# Approximate values from a learned model (not calculations)

ML-r2SCAN+rVV10 predicts that Sn4MoWSeS7 [P3m1, no. 156] has an elastic constant C12 of 37 GPa. ML-r2SCAN+rVV10 gives LiHfPtTl [F-43m] a predicted lowest direct energy gap with spin–orbit effects of 1.65 eV. ML-r2SCAN+rVV10 gives SbOI3 [C2, no. 5] a vibrational free energy F_vib at T = 100 K of 16.8 meV per atom. ML-r²SCAN gives BaCoZn2Sb [P4/mmm, no. 123] an elastic constant C12 of 16 GPa.